Surrogate-model predictions

Formula, Method, Remark, Result
FePt(001)/Cu2O(110) interface, surrogate r2SCAN+rVV10, this method failed a lab check: work of separation, work per unit area to separate the interface into two free surfaces 2.46 J m⁻²
Hf(10-10)/Ag(100) interface, surrogate r2SCAN+rVV10, -, work per unit area to separate the interface into two free surfaces 2.82 J m⁻²
AgBr(100)/Ba3Nb2O8(01-12) interface, surrogate r2SCAN+rVV10, -, work per unit area to separate the interface into two free surfaces 0.56 J m⁻²
Fdd2 Ba3P4(010) on Pm-3m SrTiO3(100), surrogate r2SCAN+rVV10, -, work per unit area to separate the interface into two free surfaces 1 J m⁻²
MgCN2(11-20)/ZnSb2O6(100) interface, surrogate r2SCAN+rVV10, -, work per unit area to separate the interface into two free surfaces 0.94 J m⁻²
Pmmn CuTe(001) on Im-3m Nb(111), surrogate r2SCAN+rVV10, -, work per unit area to separate the interface into two free surfaces 2.48 J m⁻²
LaYO3(110)/B6As(01-12) interface, surrogate r2SCAN+rVV10, -, work per unit area to separate the interface into two free surfaces 1.71 J m⁻²
Ta2C(0001)/InP(111)B interface, surrogate r2SCAN+rVV10, this method failed a lab check: work of separation, work per unit area to separate the interface into two free surfaces 3.64 J m⁻²
I4/mmm Pt2Si(101) on P21/c La2SiO5(100), surrogate r2SCAN+rVV10, this method failed a lab check: work of separation, work per unit area to separate the interface into two free surfaces 1.04 J m⁻²
YZn(110)/CaIn2P2(0001) interface, surrogate r2SCAN+rVV10, this method failed a lab check: work of separation, work per unit area to separate the interface into two free surfaces 2.38 J m⁻²
ZnSnAs2(110)/ScAlN2(110) [wurtzite (10-10)] interface, surrogate r2SCAN+rVV10, -, work per unit area to separate the interface into two free surfaces 1.1 J m⁻²
CoPt(101)/BeSiN2(100) interface, surrogate r2SCAN+rVV10, this method failed a lab check: work of separation, work per unit area to separate the interface into two free surfaces 2.67 J m⁻²
ZrB12(110)/LiI(110) interface, surrogate r2SCAN+rVV10, this method failed a lab check: work of separation, work per unit area to separate the interface into two free surfaces 0.78 J m⁻²
Y(0001) on Ti5Si3(10−10) (Mn5Si3 structure), surrogate r2SCAN+rVV10, "this method has passed no lab check, and failed one on pairs that react", reversible work per unit area to separate the interface into two free surfaces 3.05 J m⁻²
I4/mmm HfH2(112) on P21 HfZrO4(001) [ferroelectric hafnia (100)], surrogate r2SCAN+rVV10, this method failed a lab check: work of separation, work per unit area to separate the interface into two free surfaces 1.65 J m⁻²
Pd3Te2(110)/NdS(100) interface, surrogate r2SCAN+rVV10, -, work per unit area to separate the interface into two free surfaces 1.49 J m⁻²
Pa(110)/CaZnF4(101) interface, surrogate r2SCAN+rVV10, this method failed a lab check: work of separation, work per unit area to separate the interface into two free surfaces 2.68 J m⁻²
Ga(010) on an olivine-type BeAl2O4(100) substrate, surrogate r2SCAN+rVV10, this method failed a lab check: a work of adhesion's change between two substrates, reversible work per unit area to separate the interface into two free surfaces 1.37 J m⁻²
Pm-3n Cr3Si(111) on I4/mcm TiSb2(112), surrogate r2SCAN+rVV10, -, work per unit area to separate the interface into two free surfaces 3.58 J m⁻²
TiAl(101) on Li2SiO3(100) (lithium metasilicate structure), surrogate r2SCAN+rVV10, this method failed a lab check: a work of adhesion's change between two substrates, reversible work per unit area to separate the interface into two free surfaces 0.64 J m⁻²
Fd-3m YRh2(111) on P3112 V6C5(0001), surrogate r2SCAN+rVV10, -, work per unit area to separate the interface into two free surfaces 4.34 J m⁻²
Pb(001) on a sinoite-type Si2N2O(110) substrate, surrogate r2SCAN+rVV10, this method failed its lab check, reversible work per unit area to separate the interface into two free surfaces 0.82 J m⁻²
PtCoO2(0001)/monoclinic MoO2(100) interface, surrogate r2SCAN+rVV10, -, work per unit area to separate the interface into two free surfaces 3.72 J m⁻²
TaSe3(001)/ZrIr3(110) interface, surrogate r2SCAN+rVV10, -, work per unit area to separate the interface into two free surfaces 2.43 J m⁻²